Machine-learning estimates, not calculations

When a film of LaPd$_{3}$(110) [Pm-3m] on LiBr(100) [Fm-3m] is calculated with estimated r2SCAN+rVV10 (remark: this method failed a lab check: work of separation), the W$_{sep}$ is 0.65 J m-2.

When Os(0001) on a MgB-terminated MgB$_{2}$(10−14) (aluminium diboride type) substrate is calculated with estimated r2SCAN+rVV10 (remark: this method has passed no lab check, and failed one on pairs that react), the W$_{sep}$ is 3.43 J m-2.

When a film of Gd$_{2}$BiO$_{2}$(001) [I4/mmm] on LaRh$_{2}$(100) [Fd-3m] is calculated with estimated r2SCAN+rVV10, the W$_{sep}$ is 2.83 J m-2.

We ran estimated r2SCAN+rVV10 on a film of WN(0001) [P-6m2] on LaSn$_{3}$(100) [Pm-3m] and found that its W$_{sep}$ is 3.51 J m-2.

We ran estimated r2SCAN+rVV10 on F-43m AlAs(111)B on F-43m GaAs(111)B and found that its W$_{sep}$ is 1.57 J m-2.

When Pnma Ir3Si4(100) on Fm-3m Pb(100) is calculated with estimated r2SCAN+rVV10, the W$_{sep}$ is 1.71 J m-2.

When R-3m Sb2Te3(0001) on P4/nmm Ba2OTe(001) is calculated with estimated r2SCAN+rVV10, the W$_{sep}$ is 0.36 J m-2.

We ran estimated r2SCAN+rVV10 on I-4 ZnAl2Se4(100) on Fm-3m SrO(100) and found that its W$_{sep}$ is 0.26 J m-2.